Machine-learning estimates for real and hypothetical materials (not simulated directly):

crystal  symmetry  case  method  remark  result
amorphous Ti60Al35Mo5 oxide  -  -  ML-r2SCAN+rVV10  a learned potential made the glass  energy of formation from the elements -3.22 eV per atom
AuCuCl4  C2/c  -  ML-r²SCAN  -  heat of formation -0.56 eV per atom
Cs2CoCrS4  Fddd  -  ML-r2SCAN+rVV10  -  direction-averaged phonon thermal conductivity of the isotopically pure crystal at 300 K from the Boltzmann transport equation with r2SCAN 1.44 W/(m·K)
amorphous As18Ge10Se62S10  -  -  an ML model of a learned potential  -  density 3.90 g/cm3
Bi3LaO4Te2  P4mm  temperature: 300  ML-r²SCAN  -  direction-averaged phonon thermal conductivity of the isotopically pure crystal at 300 K from the Boltzmann transport equation with r2SCAN 1.90 W/(m·K)
In8Ag2As7Te3  C2  -  ML-r²SCAN  -  bulk modulus B_0 50.1 GPa
junction between Zn0.375Cd0.625S0.4375Te0.5625 and ZnTe, coherently strained to (001)-oriented ZnTe  -  -  ML-HSE06+SOC  this method failed a lab check  VBO (first layer − the second layer) -0.34 eV
silver tetrathiophosphate  P-43m  substitutional N impurity at the S site  ML-HSE  further charges may be stable  E(0/1-) - E_VBM 0.32 eV
junction between In0.5625Al0.4375As0.9375P0.0625 and In0.25Ga0.75As0.0625P0.9375, coherently strained to (110)-oriented Ge  -  -  ML-HSE06+SOC  this method failed a lab check  CBO (second layer − the first layer) 0.25 eV
cesium calcium orthophosphate  P2_1/m  -  ML-r²SCAN  -  hole effective mass m_h* 8.5 m0
InAu2Mg3La3  P-62m  -  ML-r²SCAN  -  heat of formation -0.63 eV per atom
FeMnTaSi  F-43m  -  ML-r²SCAN  -  heat of formation -0.31 eV per atom